{"compound": "Sr2InO3Br", "space_group": "P4/nmm", "method": "ML-r2SCAN", "static εr": 16.7}
{"compound": "Al2Ir2O7", "space_group": "Fd-3m", "system": "(331) surface", "method": "ML-r2SCAN", "specific surface energy [J m-2]": 1.56}
{"compound": "Zn2CrFe3", "space_group": "P3m1, trigonal", "system": "interchange of one Cr atom and one Fe atom, charge: 0", "method": "ML-r2SCAN", "swap energy ΔE_swap for two nearby atoms [eV]": -0.22}
{"compound": "Ru", "space_group": "P63/mmc, hexagonal", "system": "dilute limit of Co doping", "method": "ML-r2SCAN", "dissolution energy from the elemental solute [eV]": 0.57}
{"compound": "Ga0.0625In0.9375As/GaSb0.0625As0.9375 heterostructure (substrate: GaAs(110))", "method": "ML-HSE06+SOC", "remark": "this method failed a lab check", "conduction-band edge of GaAs0.9375Sb0.0625 above that of In0.9375Ga0.0625As [eV]": 0.49}
{"compound": "ZrH on an AlAs(001) substrate", "method": "ML-r2SCAN", "specific interfacial energy [J m-2]": -0.05}
{"compound": "Ba2NiFeN2", "space_group": "Pmmm, orthorhombic", "method": "ML-r2SCAN", "bare plasma frequency ωpl [eV]": 2.21}
{"compound": "Ba2CaSe3", "space_group": "P-3m1, trigonal", "method": "ML-r2SCAN and r2SCAN+rVV10", "high-frequency relative permittivity": 4.93}